# ML estimates for possibly hypothetical materials (not first-principles results)

With ML-PBEsol, we obtain for Mg5YCa10 in P3m1 an electron-phonon resistivity at 300 K of 48 uOhm cm.
Calculations on Ni2ScSi2 in I4/mmm with ML-r²SCAN yield an electron-phonon resistivity at 300 K of 15.1 uOhm cm.
Calculations on P3Mo in P-6m2 with ML-r²SCAN yield an electron-phonon resistivity at 300 K of 31.7 uOhm cm.
Calculations on Al7Ga6Pt in R3m with ML-r²SCAN yield an electron-phonon resistivity at 300 K of 17.2 uOhm cm.
Calculations on YZnPb in P63/mmc with ML-PBEsol + SOC yield an electron-phonon resistivity at 300 K of 38.5 uOhm cm.
With ML-r²SCAN, we obtain for Rh3LiO6 in Pnnm an electron-phonon resistivity at 300 K of 72 uOhm cm.
With ML-r²SCAN, we obtain for Pd3Ir2Ag8Ga2Pr2 in Pmm2 an electron-phonon resistivity at 300 K of 21.7 uOhm cm.
Calculations on Zr2Si17Sn8Au6 in R-3m with ML-r²SCAN yield an electron-phonon resistivity at 300 K of 59 uOhm cm.